Neural-network predictions (not first-principles results)

We ran ML-r2SCAN with HSE06 band edges on vanadium at the Si position in LiLaSi2N4 (space group Cmcm) (remark: further charges may be stable) and found that its E(0/+) - E_VBM is 1.97 eV.
We ran ML-r2SCAN+rVV10 with HSE06 band edges on O at the P position in ordered In0.875Ga0.125P (space group F-43m) (remark: further charges may be stable) and found that its E(0/+) - E_VBM is 1.20 eV.
When Se at the P position in Sn2BeMgP4 (space group I-4) is calculated with ML-HSE06 hybrid DFT (remark: further charges may be stable), the E(0/+) - E_VBM is 1.41 eV.
We ran ML-HSE06 hybrid DFT on Ga at the Sn position in Pd3Sn2Se8 (space group Pbam) (remark: further charges may be stable) and found that its E(0/+) - E_VBM is 0.19 eV.
We ran ML-HSE06 hybrid DFT on La on W's site in ZnWO4 (space group C2/m) (remark: further charges may be stable) and found that its E(0/+) - E_VBM is 1.48 eV.
When Ce at the Pb position in Pb3P2O8 (space group R-3m) is calculated with ML-DD-RSH-CAM (remark: further charges may be stable), the E(0/+) - E_VBM is 4.60 eV.
We ran ML-HSE06 hybrid DFT on O vacancy in Na2ScAcO4 (space group P-3m1) (remark: further charges may be stable) and found that its E(0/+) - E_VBM is 3.85 eV.
When S on F's site in NH4CsF2 (space group Pnma) is calculated with ML-DD-RSH-CAM (remark: further charges may be stable), the E(0/+) - E_VBM is 5.60 eV.
We ran ML-r2SCAN with HSE06 band edges on Gd on Ni's site in Ni2HgNbS4 (space group Pmn21) (remark: further charges may be stable; 4f levels left out) and found that its E(0/+) - E_VBM is 1.13 eV.
We ran ML-r2SCAN with HSE06 band edges on N at the S position in Zn2OS (space group I-42d) (remark: further charges may be stable) and found that its E(0/+) - E_VBM is 0.56 eV.
When Ni at the Al position in beta-AlAgO2 is calculated with ML-HSE06 hybrid DFT (remark: further charges may be stable), the E(0/+) - E_VBM is 0.15 eV.
We ran ML-r2SCAN with HSE06 band edges on V on Sn's site in TiSn3O8 (space group Immm) (remark: further charges may be stable) and found that its E(0/+) - E_VBM is 1.75 eV.
We ran ML-HSE06 hybrid DFT on Al at the Mg position in Ni9Cd3Mg4O16 (space group P-43m) (remark: further charges may be stable) and found that its E(0/+) - E_VBM is 2.96 eV.
When F at the Te position in MgTe (space group P63/mmc) is calculated with ML-HSE06 hybrid DFT (remark: further charges may be stable), the E(0/+) - E_VBM is 1.52 eV.
When Tc on B's site in B3AlP4 (space group P-43m) is calculated with ML-DD-RSH-CAM (remark: further charges may be stable), the E(0/+) - E_VBM is 0.77 eV.
We ran ML-HSE06 hybrid DFT on the O vacancy in V2ZrCaO8 (space group I-4m2) (remark: further charges may be stable) and found that its E(0/+) - E_VBM is 3.84 eV.
When interstitial H in SrMg3Zn12S16 (space group I-43m) is calculated with ML-r2SCAN+rVV10 with HSE06 band edges (remark: further charges may be stable), the E(0/+) - E_VBM is 2.22 eV.
When the Mn vacancy in MnLi5H8 (space group Cmmm) is calculated with ML-DD-RSH-CAM (remark: further charges may be stable), the E(0/+) - E_VBM is 2.48 eV.
When Br at the O position in ordered Hf0.5Zr0.5O2 (space group P21) is calculated with ML-r2SCAN with HSE06 band edges (remark: further charges may be stable), the E(0/+) - E_VBM is 4.91 eV.
When Al at the Zn position in ZnO (space group P63mc) is calculated with ML-r2SCAN with HSE06 band edges (remark: further charges may be stable), the E(0/+) - E_VBM is 2.45 eV.
When Sb at the N position in C10H12N2 (space group Cc) is calculated with ML-r2SCAN with HSE06 band edges (remark: further charges may be stable), the E(0/+) - E_VBM is 0.71 eV.
We ran ML-r2SCAN+rVV10 with HSE06 band edges on the Si vacancy in SnCd2SiAs4 (space group I-4) (remark: further charges may be stable) and found that its E(0/+) - E_VBM is 0.21 eV.
We ran ML-HSE06 hybrid DFT on F at the Te position in NaKTe (space group Pnma) (remark: further charges may be stable) and found that its E(0/+) - E_VBM is 2.21 eV.
We ran ML-r2SCAN+rVV10 with HSE06 band edges on In at the Mg position in La2MgTe2S2 (space group I41/acd) (remark: further charges may be stable) and found that its E(0/+) - E_VBM is 1.45 eV.
When Te on Sb's site in CrSbS3 (space group P21/m) is calculated with ML-HSE06 hybrid DFT (remark: further charges may be stable), the E(0/+) - E_VBM is 0.50 eV.
We ran ML-HSE06 hybrid DFT on P at the S position in Sc2S3 (space group P-1) (remark: further charges may be stable) and found that its E(0/+) - E_VBM is 0.58 eV.
When Pr at the Zn position in ordered ZnSe0.25S0.75 (space group R3m) is calculated with ML-HSE06 hybrid DFT (remark: further charges may be stable; 4f levels left out), the E(0/+) - E_VBM is 2.70 eV.
We ran ML-HSE06 hybrid DFT on Te at the Sb position in MnCsSb (space group P4/nmm) (remark: further charges may be stable) and found that its E(0/+) - E_VBM is 1.31 eV.
When Sb on W's site in W2O3(PO4)2 (space group Pnma) is calculated with ML-HSE06 hybrid DFT (remark: further charges may be stable), the E(0/+) - E_VBM is 1.51 eV.
When O on the N site in Sc3ZnON3 (space group P1) is calculated with ML-r2SCAN with HSE06 band edges (remark: further charges may be stable), the E(0/+) - E_VBM is 2.17 eV.
We ran ML-HSE06 hybrid DFT on interstitial Li in Y2C3O9 (space group I213) (remark: further charges may be stable) and found that its E(0/+) - E_VBM is 6.14 eV.
We ran ML-HSE06 hybrid DFT on Al at the Mg position in Ga2MgSiAs4 (space group I-42m) (remark: further charges may be stable) and found that its E(0/+) - E_VBM is 1.59 eV.